formula & symmetry & theory & K$_0$ [GPa] \\
\hline
NaNiTe & Cmcm & ML-r²SCAN & 35.7 \\
orthorhombic TiTaAl intermetallic & Pnma & ML-r²SCAN & 147 \\